Values estimated by a neural network for known or invented materials (not simulated directly)

crystal & symmetry & system & functional & remark & E(+/0) - E$_{VBM}$ [eV] \\
\hline
hexagonal ordered W$_{0.5}$Mo$_{0.5}$S$_2$ & P-6m2 & hydrogen at an interstitial site (H$_{\mathrm{i}}$) & ML-r2SCAN+rVV10 with HSE06 band edges & further charges may be stable & 0.94 \\
sillenite-type bismuth silicon oxide & - & oxygen-site vacancy (V$_{\mathrm{O}}$) & ML-DD-RSH-CAM & further charges may be stable & 3.41 \\
In(CN2)F & Cmcm & N vacancy & ML-DD-RSH-CAM & further charges may be stable & 3.72 \\
BaGe2O5 & Cmce & F on O's site & ML-DD-RSH-CAM & further charges may be stable & 5.38 \\
monoclinic InNaCs$_2$Sb$_2$ & Pm & magnesium replacing sodium (Mg$_{\mathrm{Na}}$) & ML-r2SCAN with HSE06 band edges & further charges may be stable & 1.03 \\
monoclinic K$_2$Rb$_3$CsF$_6$ & C2/m & cesium-site vacancy (V$_{\mathrm{Cs}}$) & ML-hybrid DFT (HSE06) & further charges may be stable & 0.41 \\
monoclinic MgCa$_2$Li$_4$Ge$_2$N$_6$ & C2/m & nitrogen-site vacancy (V$_{\mathrm{N}}$) & ML-r2SCAN with HSE06 band edges & further charges may be stable & 3.14 \\
cubic carbon & Fd-3m & substitutional aluminum atom (Al$_{\mathrm{C}}$) & ML-hybrid DFT (HSE06) & further charges may be stable & 0.24 \\
K3NbSe4 & Pnma & W on Nb's site & ML-hybrid DFT (HSE06) & further charges may be stable & 1.63 \\
monoclinic Sr$_3$Si$_2$As$_4$ & C2/c & tin replacing arsenic (Sn$_{\mathrm{As}}$) & ML-r2SCAN+rVV10 with HSE06 band edges & further charges may be stable & 0.29 \\
stannite-type silver zinc tin sulfide & - & gadolinium replacing zinc (Gd$_{\mathrm{Zn}}$) & ML-hybrid DFT (HSE06) & further charges may be stable; 4f levels left out & 1.32 \\